Estimates for ideal, clean interfaces

## Ru(0001) (P63/mmc)/TaSe3(10-1) (P21/m) stack
ML-predicted r2SCAN+rVV10 results
separation work: 1.39 J/m^2

## MgAu(110) (Pm-3m)/Nb2Se3(10-1) (P21/m) stack
ML-predicted r2SCAN+rVV10 results
separation work: 0.89 J/m^2

## HfSi(210) (Pnma)/In2O3(100) (Ia-3) stack
ML-predicted r2SCAN+rVV10 results
remark: this method failed a lab check: work of separation
separation work: 2.25 J/m^2

## Pd4S(100) (P-421c)/Pt(110) (Fm-3m) stack
ML-predicted r2SCAN+rVV10 results
separation work: 3.57 J/m^2

## NiS(11-20) (R3m)/BaSnO3(100) (Pm-3m) stack
ML-predicted r2SCAN+rVV10 results
remark: this method failed a lab check: work of separation
separation work: 0.86 J/m^2

## Ag(110) (Fm-3m)/Sb2Se3(100) (Pnma) stack
ML-predicted r2SCAN+rVV10 results
remark: this method failed a lab check: work of separation
separation work: 0.76 J/m^2

## Ho(0001) (P63/mmc)/SrS2(001) (I4/mcm) stack
ML-predicted r2SCAN+rVV10 results
remark: this method failed a lab check: work of separation
separation work: 3 J/m^2

## Li(111) (Im-3m)/Y2C3(110) (I-43d) stack
ML-predicted r2SCAN+rVV10 results
separation work: 1.69 J/m^2

## InAs(100) (F-43m)/GaSb(100) (F-43m) stack
ML-predicted r2SCAN+rVV10 results
separation work: 1.87 J/m^2

## HfRu(100) (Pm-3m)/LuIr2(111) (Fd-3m) stack
ML-predicted r2SCAN+rVV10 results
separation work: 5.12 J/m^2

## TaSi2(0001) (P6422)/CaCd2Sb2(0001) (P-3m1) stack
ML-predicted r2SCAN+rVV10 results
remark: this method failed a lab check: work of separation
separation work: 1.71 J/m^2

## Ti5Al2C3(0001) (R-3m)/Pd13Te3(111) (Fd-3m) stack
ML-predicted r2SCAN+rVV10 results
separation work: 4.28 J/m^2